Rough figures, taken from calculations and perturbed at random.

If you need the valence band lineup (InSe measured from Al₂O₃) for the rhombohedral indium monoselenide (0001)/rhombohedral alumina (0001) interface, approximate r2SCAN+rVV10 with HSE06 band edges gives 1.7 eV.
For the complex formed by a sulfur dopant on a carbon site and a phosphorus dopant on a carbon site in 4H-SiC (#186), we find the approximate HSE06 E_b (neutral defects, positive means attraction) to be -0.1 eV.
What does approximate r2SCAN+rVV10 give for the work per unit area to separate the interface into two free surfaces of a film of Ga₄GeO₈ (001) on cuprous ferrite (01-12)? about 1.6 J/m2.
Within the approximate r2SCAN approximation, the relative energy (Al site in bulk-like AlAs vs. main interface site) for substitutional In on the Al or Ga site at the AlAs/GaAs(001) heterointerface (areal density 1.56 × 10¹⁴ cm⁻²) takes the value 0.0 eV.
Entry for interstitial gold diffusion in zircon-type ZrSiO₄ (#141, charge state +1): approximate r2SCAN upper limit on E_mig for 3D diffusion = 2.90 eV.
Property: E_seg (relative to bulk Si₀.₅Ge₀.₅); system: H as an interstitial at the interface of Si0.5Ge0.5 on Si(110) (0.6×10¹⁴ per cm²) (remark: the alloy is an ordered stand-in); approximate r2SCAN value: about 0.03 eV.
Property: upper limit on E_mig for 3D diffusion; system: vacancy-mediated copper diffusion on the tantalum sublattice in WC-type TaN (#187) (remark: 2 of the search's elastic bands or relaxations gave no result, which could hide a lower path); approximate r2SCAN value: about 3.8 eV.
In this work, the E_b (neutral defects, positive means attraction) for the complex formed by an antimony dopant on a silicon site and a boron dopant on a silicon site in zinc-blende SiGe (#216, alloy with ordered site occupancy) (remark: B_Si(-1) can rearrange into a lower defect) at the approximate HSE06 level is 1.37 eV.
With exchange and correlation described by approximate HSE06, the metastable (5+/4+) defect level below the bottom of the conduction band for the complex formed by a strontium dopant on a zirconium site and a nitrogen dopant on an oxygen site in baddeleyite (ZrO₂) (remark: N_O–Sr_Zr(+5) may not be converged) is 4.9 eV.
